ML-r²SCAN gives C1 Co4 Sn2 in Cmce a plasma frequency of 2.2 eV.
ML-r²SCAN predicts that As5 Cu5 Ni2 Sc6 Zn6 in P4₂/n has a plasma frequency of 2.7 eV.
ML-r²SCAN predicts that ZnInTc2Ag4 in R-3m has a plasma frequency of 4.7 eV.
ML-r²SCAN gives Pt1 Rh2 Zn1 in Fm3̄m a plasma frequency of 5.6 eV.
ML-r²SCAN gives TbTmGe4Pt4 in P4/nmm a plasma frequency of 4.5 eV.
ML-r²SCAN predicts that Rb1 S3 Zr2 in P3̄m1 has a plasma frequency of 3.4 eV.
ML-r²SCAN predicts that MnNbN in P4/nmm has a plasma energy in r2SCAN of 3.8 eV.
ML-r2SCAN+rVV10 predicts that As1 Ca1 Sn2 in Amm2 has a plasma frequency of 5.1 eV.
ML-r²SCAN gives Cu1 Ga1 Sr1 in Pnma a plasma frequency of 3.2 eV.
ML-r²SCAN gives Cu3 Fe6 In11 La9 in P3̄ a plasma frequency of 1.8 eV.
ML-r²SCAN gives Ba2 Cu1 In3 in Cm a plasma frequency of 2.9 eV.
ML-r²SCAN predicts that Bi1 Ga16 Y7 in P6/mmm has a plasma frequency of 3.4 eV.
ML-r²SCAN gives Ag1 Ir1 Ni2 in Cmmm a plasma frequency of 5.6 eV.
ML-r²SCAN predicts that MgCoIrSn in F-43m has a plasma frequency of 4.0 eV.
ML-r²SCAN predicts that CrMnCoGa in Imm2 has a plasma frequency of 3.1 eV.
ML-r2SCAN+rVV10 gives Ni2 Pm1 Sr1 in R3m a plasma frequency of 3.0 eV.